Surrogate-model predictions

I4/mcm Cr5B3(001) on Pm-3m TmMg(110)
functional: ML-r²SCAN+rVV10
separation work: 3.76 J m⁻²

cubic ZrMo₂ (111)/trigonal CaI₂ (0001)
functional: ML-r²SCAN+rVV10
remark: this method failed a lab check: work of separation
separation work: 0.49 J m⁻²

tetragonal In (101)/cubic PtIn₂ (111)
functional: ML-r²SCAN+rVV10
separation work: 1.24 J m⁻²

monoclinic MoO₂ (010)/hexagonal Tm (0001)
functional: ML-r²SCAN+rVV10
separation work: 4.1 J m⁻²

interface between Pt (001) and YF₃ (111)
functional: ML-r²SCAN+rVV10
remark: this method failed a lab check: a work of adhesion's change between two substrates
ideal work of separation (W_sep): 0.6 J m⁻²

cubic Ta (110)/cubic RuGe (100)
functional: ML-r²SCAN+rVV10
remark: this method failed a lab check: work of separation
separation work: 4.47 J m⁻²

tetragonal WSi₂ (001)/orthorhombic Ni₃B (001)
functional: ML-r²SCAN+rVV10
separation work: 4.7 J m⁻²

Fm-3m Cu(111) on P6/mmm YGa2(10-11)
functional: ML-r²SCAN+rVV10
separation work: 2.55 J m⁻²

cubic LaN (100)/orthorhombic Bi₂O₂S (011)
functional: ML-r²SCAN+rVV10
separation work: 1.11 J m⁻²

Pb(001) on Ti-ended Ti2SnC(0001) (211 MAX structure)
functional: ML-r²SCAN+rVV10
remark: this method has passed no lab check, and failed one on pairs that react
ideal work of separation (W_sep): 2.52 J m⁻²

tetragonal MoSi₂ (001)/cubic CoSi₂ (110)
functional: ML-r²SCAN+rVV10
separation work: 3.02 J m⁻²

hexagonal Er (0001)/orthorhombic YGe (111)
functional: ML-r²SCAN+rVV10
separation work: 2.24 J m⁻²

cubic Fe (110)/orthorhombic TiSi (110)
functional: ML-r²SCAN+rVV10
separation work: 3.5 J m⁻²

cubic Fe (111)/cubic LaH₂ (111)
functional: ML-r²SCAN+rVV10
separation work: 2.89 J m⁻²

cubic Au (110)/orthorhombic LaLuO₃ (100)
functional: ML-r²SCAN+rVV10
remark: this method failed a lab check: work of separation
separation work: 1.14 J m⁻²

hexagonal Y₅Si₃ (0001)/rhombohedral Bi₃Se₄ (0001)
functional: ML-r²SCAN+rVV10
separation work: 2.95 J m⁻²

cubic Ta (110)/orthorhombic Cu₃Al (001)
functional: ML-r²SCAN+rVV10
separation work: 3.88 J m⁻²

hexagonal Mg (0001)/hexagonal Hf₅Ge₃ (0001)
functional: ML-r²SCAN+rVV10
separation work: 2.2 J m⁻²

monoclinic CoGe (100)/monoclinic Hf₂Te (100)
functional: ML-r²SCAN+rVV10
separation work: 2.49 J m⁻²

hexagonal Ta₂AlC (0001)/hexagonal ScB₂ (10-11)
functional: ML-r²SCAN+rVV10
separation work: 4.26 J m⁻²

tetragonal Pd₄Se (100)/monoclinic YTaO₄ (001)
functional: ML-r²SCAN+rVV10
remark: this method failed a lab check: work of separation
separation work: 1.22 J m⁻²

cubic HfO₂ (111)/orthorhombic KAuO₂ (011)
functional: ML-r²SCAN+rVV10
separation work: 0.9 J m⁻²

orthorhombic PtGe (101)/hexagonal NdGa₂ (10-11)
functional: ML-r²SCAN+rVV10
separation work: 2.47 J m⁻²

I4/mcm Mo5Si3(100) on R-3m B(01-12)
functional: ML-r²SCAN+rVV10
remark: this method failed a lab check: work of separation
separation work: 4.11 J m⁻²